# Surrogate-model predictions for possibly hypothetical materials (not calculations)

Cd1 Rb1 S3 Ti1 [No. 11] by ML-DFT-HSE06 -> estimated band-gap energy 1.93 eV
RbK2AsO4 [Pm] by ML-DFT-HSE06 -> estimated band-gap energy 5.31 eV
Ca2Ti6O13 [C2/m] by ML-DFT-HSE06 -> estimated band-gap energy 1.09 eV
Hg2 Li4 O11 Sn5 [No. 2] by ML-DFT-HSE06 -> estimated band-gap energy 1.49 eV